{"formula": "Ca3Rh(CN)3", "sg": "P63/m, No. 176", "xc": "ML-DFT (r2SCAN)", "hole mass [m₀]": 2.82}
{"formula": "a-Ti0.6Hf0.4O2 gate dielectric on GaAs", "xc": "ML-r2SCAN with hybrid band edges", "remark": "a learned potential made the glass; this method failed a lab check", "conduction-band offset ΔE_c (Ti0.6Hf0.4O2 minus GaAs) [eV]": 0.94}